# Approximate values from a learned model for possibly hypothetical materials (not first-principles results)

Task: estimate the ML-r²SCAN+rVV10 result for BaZr4Bi12 (space group Im-3).
Answer: shear modulus 28 GPa

Task: estimate the ML-r2SCAN result for Gd2Sb2O7 (space group Fd-3m).
Answer: predicted electronic band gap 0.0 eV

Q: What does an ML model of a dielectric-dependent hybrid + SOC give for the interface of β-Al0.75In0.25GaO3 with β-(Al0.75In0.25)2O3, strained to β-Al1.25In0.25Ga0.5O3 (−201) (remark: this method failed a lab check)?
A: The valence band offset ΔEv (positive if lower in β-Al1.5In0.5O3) is 0.1 eV.

Task: estimate the ML-r2SCAN result for the Ga12Al4P15N (11-20) surface (space group R3m).
Answer: surface formation energy 0.9 J m-2